Machine-learning estimates, not calculations

* cubic SrHg (111) covered by hexagonal WC (10-11): surrogate r²SCAN+rVV10 interfacial work of separation 1.91 J/m²
* Pm-3m Ti3AlC(110) on R-3m KLaTe2(01-12): surrogate r²SCAN+rVV10 (remark: this method failed a lab check: work of separation) interfacial work of separation 1.47 J/m²